Estimated by a model fitted to DFT

Compound & Method & Remark & Result \\
\hline
P63/mmc AuSn(10-11) on Fd-3m LaMg2(100) & ML-predicted r2SCAN+rVV10 & - & work per unit area to separate the interface into two free surfaces 2.68 J m⁻² \\
film of CsBr(110) (Pm-3m) on TlBiS2(10-14) (R-3m) & ML-predicted r2SCAN+rVV10 & - & work per unit area to separate the interface into two free surfaces 0.35 J m⁻² \\
Ta(110) on Y2Si2O7(111) (thortveitite structure) & ML-predicted r2SCAN+rVV10 & this method failed a lab check: a work of adhesion's change between two substrates & reversible work per unit area to separate the interface into two free surfaces 1.44 J m⁻² \\
Cmcm BaPd(010) on P63/mmc Ta2AlC(0001) & ML-predicted r2SCAN+rVV10 & - & work per unit area to separate the interface into two free surfaces 1.5 J m⁻² \\
Fm-3m InTe(111) on Cmc21 K2Se3(110) & ML-predicted r2SCAN+rVV10 & this method failed a lab check: work of separation & work per unit area to separate the interface into two free surfaces 0.56 J m⁻² \\
Fdd2 Ba3P4(010) on R3m InSe(0001) & ML-predicted r2SCAN+rVV10 & - & work per unit area to separate the interface into two free surfaces 0.39 J m⁻² \\
film of Al(100) (Fm-3m) on BaPd(010) (Cmcm) & ML-predicted r2SCAN+rVV10 & - & work per unit area to separate the interface into two free surfaces 1.29 J m⁻² \\
film of WN(10-10) (P-6m2) on Co2MnGe(100) (Fm-3m) & ML-predicted r2SCAN+rVV10 & - & work per unit area to separate the interface into two free surfaces 3.44 J m⁻² \\
Pm-3m BaMoO3(110) on I4/mmm Gd2BiO2(001) & ML-predicted r2SCAN+rVV10 & - & work per unit area to separate the interface into two free surfaces 2.14 J m⁻² \\
film of AuI(001) (P42/ncm) on CdS(110) (F-43m) & ML-predicted r2SCAN+rVV10 & - & work per unit area to separate the interface into two free surfaces 0.2 J m⁻² \\
film of ErMg(111) (Pm-3m) on CdTe(111)A (F-43m) & ML-predicted r2SCAN+rVV10 & this method failed a lab check: work of separation & work per unit area to separate the interface into two free surfaces 1.96 J m⁻² \\
CuZn(110) on ZrO2(210) (polar orthorhombic hafnia structure) & ML-predicted r2SCAN+rVV10 & this method failed a lab check: a work of adhesion's change between two substrates & reversible work per unit area to separate the interface into two free surfaces 0.99 J m⁻² \\
R-3 Pd20Te7(01-12) on Pm-3m ThTe(100) & ML-predicted r2SCAN+rVV10 & - & work per unit area to separate the interface into two free surfaces 4.05 J m⁻² \\
film of Ta2Te3(20-1) (C2/m) on KYS2(0001) (R-3m) & ML-predicted r2SCAN+rVV10 & this method failed a lab check: work of separation & work per unit area to separate the interface into two free surfaces 0.29 J m⁻² \\
R-3c LaAlO3(0001) on P21/m HfSe3(001) & ML-predicted r2SCAN+rVV10 & - & work per unit area to separate the interface into two free surfaces 0.3 J m⁻² \\
film of NiF2(100) (P42/mnm) on BiAlO3(11-20) (R3c) & ML-predicted r2SCAN+rVV10 & - & work per unit area to separate the interface into two free surfaces 1.85 J m⁻² \\